Machine-learning estimates, not calculations

Formula & Symmetry & Case & Method & Remark & Result \\
\hline
rutile germanium(IV) oxide & - & Fe–Mn complex (FeGe–MnGe) & ML-estimated HSE06 & - & binding energy (positive if they attract) (Fe_Ge(0) + Mn_Ge(0) → Fe_Ge–Mn_Ge(0)) 0.68 eV \\
alpha-quartz SiO2 & P3221 & Ba on Si's site next to interstitial F & ML-predicted HSE06 & - & binding energy (positive if they attract) (Fermi level at mid-gap) 0 eV \\
rock salt magnesium monoxide & - & Al–Ti complex (AlMg–TiMg) & surrogate HSE06 & - & binding energy (positive if they attract) (Al_Mg(+1) + Ti_Mg(+2) → Al_Mg–Ti_Mg(+3)) -0.72 eV \\
4H-SiC & P63mc & Sn on Si's site next to interstitial Cl & ML-HSE06 & - & binding energy (positive if they attract) (Sn_Si(0) + Cl_i(-1) → Sn_Si–Cl_i(-1)) 0.14 eV \\
SnO2 & P42/mnm & Br migration by the interstitial mechanism, rutile, charge -1 & estimated r2SCAN & - & migration barrier 0.39 eV \\
AlAs & F-43m & La migration by the interstitial mechanism, zinc-blende, charge +3 & surrogate r2SCAN & - & migration barrier 1.54 eV \\
zinc blende SiGe & - & complex of a Sb-for-Si substitution and a vanadium-for-Si substitution, ordered alloy & estimated HSE06 & - & binding energy (positive if they attract) (Fermi level at the valence band's top) -0.1 eV \\
monoclinic gallium sesquioxide & - & Hf–Mo complex (HfGa–MoGa) & ML-predicted HSE06 & - & binding energy (positive if they attract) (Fermi level at the conduction band's bottom) 0.07 eV \\
diamond cubic Si & Fd-3m & O on Si's site next to interstitial H & surrogate HSE06 & shallow levels aren't counted & transition level above valence band (+1/0) 0.81 eV \\
wurtzite gallium mononitride & P6₃mc, no. 186 & Ge–O complex (Ge_Ga–Oᵢ) & ML-predicted HSE06 & - & binding energy (positive if they attract) (Ge_Ga(+1) + O_i(-2) → Ge_Ga–O_i(-1)) 0.89 eV \\
hexagonal La2O3 & P-3m1 & Cl on O's site next to Y on La's site & estimated HSE06 & - & binding energy (positive if they attract) (Cl_O(+1) + Y_La(0) → Cl_O–Y_La(+1)) 0.35 eV \\
titanium(IV) oxide & I4₁/amd, no. 141 & F diffusing interstitially, anatase, -1 charge state & ML-r2SCAN & - & migration barrier 0.53 eV \\
YOF & R-3m & Ta migration by the interstitial mechanism, rhombohedral, charge +2 & surrogate r2SCAN & - & migration barrier 1.89 eV \\
gallium monoarsenide & F4̄3m, no. 216 & Ta diffusing interstitially, zinc-blende, +5 charge state & estimated r2SCAN & - & migration barrier 2.43 eV \\
ZrSiO4 & I41/amd & Cl on O's site next to Mg on Si's site & ML-predicted HSE06 & - & binding energy (positive if they attract) (Cl_O(+1) + Mg_Si(-2) → Cl_O–Mg_Si(-1)) 1.59 eV \\
ceria (ceric oxide) & Fm3̄m, no. 225 & Cl–Cl complex (ClO–ClO) & ML-HSE06 & - & binding energy (positive if they attract) (Cl_O(+2) + Cl_O(+3) → Cl_O–Cl_O(+5)) -0.01 eV \\
Al2O3 & R-3c & Nb migration by the vacancy mechanism, corundum, on Al's site, paired with a vacancy of Al, charge -2 & ML-predicted HSE06 & - & migration barrier 2.61 eV \\
wurtzite beryllium monoxide & - & C–Li complex (CO–LiBe) & estimated HSE06 & shallow levels aren't counted & transition level above valence band (0/-1) 4.04 eV \\
hafnium zirconate & Pc, no. 7 & N–Ta complex (NO–TaZr), ordered alloy & ML-predicted HSE06 & shallow levels aren't counted & transition level above valence band (+4/+3) 1.51 eV \\
2H-aluminium nitride & - & O–Sn complex (ON–SnAl) & ML-predicted HSE06 & - & binding energy (positive if they attract) (between neutral defects) 2.97 eV \\
monoclinic ZrO2 & P21/c & In on Zr's site next to Sr on Zr's site & estimated HSE06 & shallow levels aren't counted & transition level above valence band (-1/-3) 1.75 eV \\
boron nitride & P6₃/mmc, no. 194 & La diffusing interstitially, hexagonal, +3 charge state & ML-predicted r2SCAN & - & migration barrier 0.79 eV \\
monoclinic hafnium(IV) oxide & P2₁/c, no. 14 & Se–Sr complex (SeO–SrHf) & ML-HSE06 & - & binding energy (positive if they attract) (Fermi level at mid-gap) 0.48 eV \\
indium gallium zinc oxide & P2/m, no. 10 & Al–Mn complex (Al_Zn–Mnᵢ), ordered alloy & ML-predicted HSE06 & shallow levels aren't counted & transition level above valence band (+2/+1) 2.32 eV \\
cubic Y2O3 & Ia-3 & Ge on Y's site next to W on Y's site & ML-estimated HSE06 & - & binding energy (positive if they attract) (Ge_Y(+1) + W_Y(+2) → Ge_Y–W_Y(+3)) 0.24 eV \\
cubic indium monophosphide & F4̄3m, no. 216 & Sn–Sr complex (SnIn–SrIn) & estimated HSE06 & - & binding energy (positive if they attract) (Sn_In(+1) + Sr_In(-1) → Sn_In–Sr_In(0)) 0.34 eV \\
tungsten(IV) sulfide & P6₃/mmc, no. 194 & Sc diffusing interstitially, bulk 2H, +3 charge state & ML-estimated r2SCAN & - & migration barrier 1.28 eV \\
rhombohedral lanthanum aluminium oxide & - & C–Ca complex (CLa–CaLa) & ML-HSE06 & - & binding energy (positive if they attract) (C_La(+1) + Ca_La(-1) → C_La–Ca_La(0)) 0.44 eV \\
diamond (carbon) & - & Sb–O complex (Sb_C–Oᵢ) & estimated HSE06 & shallow levels aren't counted & transition level below conduction band (+1/-1) 2.55 eV \\
tantalum(IV) carbide & Fm3̄m, no. 225 & vacancy-assisted diffusion of substitutional As on C sites, rock-salt & ML-predicted r2SCAN & - & migration barrier 4.03 eV \\
2H-moly disulfide & P6₃/mmc, no. 194 & Hf–Ta complex (HfMo–TaMo) & ML-predicted HSE06 & shallow levels aren't counted & transition level above valence band (-2/-3) 1.07 eV \\
yttrium(III) fluoride & Pnma, no. 62 & Sn diffusing interstitially, orthorhombic, +2 charge state & ML-estimated r2SCAN & - & migration barrier 1.39 eV \\